Machine-learning estimates, not calculations

Q: What does ML-r²SCAN+rVV10 give for I4/mcm TlInSe2(110) on R-3m AgScO2(01-12)?
A: The work of separation is 0.75 J/m2.

Q: What does ML-r²SCAN+rVV10 give for Fm-3m TiC(100) on P4/nmm BaHCl(001) (remark: this method failed a lab check: work of separation)?
A: The work of separation is 0.47 J/m2.

Task: estimate the ML-r²SCAN+rVV10 result for a film of V2AlC(0001) on MgF2(100) (remark: this method failed a lab check: work of separation).
Answer: work of separation 0.81 J/m2

Q: What does ML-r²SCAN+rVV10 give for a film of Ti6O(10-10) on BaS3(001) (remark: this method failed a lab check: work of separation)?
A: The work of separation is 4.37 J/m2.

Q: What does ML-r²SCAN+rVV10 give for a film of MoB2(10-14) on Na2Te(111) (remark: this method failed a lab check: work of separation)?
A: The work of separation is 0.73 J/m2.

Task: estimate the ML-r²SCAN+rVV10 result for a film of YB2(10-11) on TaON(100) (remark: this method failed a lab check: work of separation).
Answer: work of separation 1.79 J/m2

Task: estimate the ML-r²SCAN+rVV10 result for a film of Re(0001) on TiSi(001).
Answer: work of separation 4.23 J/m2

Task: estimate the ML-r²SCAN+rVV10 result for a film of TaN(11-20) (P-6m2) on Co2Si(100).
Answer: work of separation 4.23 J/m2

Q: What does ML-r²SCAN+rVV10 give for a film of Hf(10-10) on ZnGeN2(100) (remark: this method failed a lab check: work of separation)?
A: The work of separation is 4.2 J/m2.

Q: What does ML-r²SCAN+rVV10 give for Au(111) on MoB2(01−12) (rhombohedral MoB2 structure) (remark: this method has passed no lab check, and failed one on pairs that react)?
A: The work of separation is 2.83 J/m2.

Task: estimate the ML-r²SCAN+rVV10 result for Fm-3m HfC(100) on P4/mmm K2PtCl4(001) (remark: this method failed a lab check: work of separation).
Answer: work of separation 0.27 J/m2

Q: What does ML-r²SCAN+rVV10 give for a film of Ni3S2(01-12) on Mo(100)?
A: The work of separation is 4.41 J/m2.

Task: estimate the ML-r²SCAN+rVV10 result for a film of Zr2Si(101) on Y5Si3(10-10).
Answer: work of separation 2.93 J/m2

Q: What does ML-r²SCAN+rVV10 give for a film of V2AlC(0001) on VTc(100)?
A: The work of separation is 5.42 J/m2.

Task: estimate the ML-r²SCAN+rVV10 result for Re(0001) on IrSi(011) (MnP structure) (remark: this method has passed no lab check, and failed one on pairs that react).
Answer: work of separation 3.95 J/m2

Q: What does ML-r²SCAN+rVV10 give for a film of TiRu(110) on CuAl2(110)?
A: The work of separation is 3.87 J/m2.

Q: What does ML-r²SCAN+rVV10 give for a film of TaN(10-10) (P-6m2) on LaTe(100)?
A: The work of separation is 1.85 J/m2.

Task: estimate the ML-r²SCAN+rVV10 result for a film of LaSn3(100) on CdUO4(010) (remark: this method failed a lab check: work of separation).
Answer: work of separation 1.47 J/m2

Task: estimate the ML-r²SCAN+rVV10 result for Fddd TiSi2(111) on Pnnm CuSe2(010).
Answer: work of separation 1.73 J/m2

Task: estimate the ML-r²SCAN+rVV10 result for a film of AuSn4(010) on cubic TaN(100).
Answer: work of separation 1.17 J/m2

Task: estimate the ML-r²SCAN+rVV10 result for a film of Co2FeSi(110) on MnAl(001).
Answer: work of separation 3.93 J/m2

Task: estimate the ML-r²SCAN+rVV10 result for a film of ScS(100) on Nb5Ge3(211).
Answer: work of separation 1.55 J/m2

Task: estimate the ML-r²SCAN+rVV10 result for a film of ThNi2(10-11) on orthorhombic BiVO4(010) (remark: this method failed a lab check: work of separation).
Answer: work of separation 2.08 J/m2

Task: estimate the ML-r²SCAN+rVV10 result for Ba(110) on B-ended MoB2(0001) (rhombohedral MoB2 structure) (remark: this method has passed no lab check, and failed one on pairs that react).
Answer: work of separation 2.85 J/m2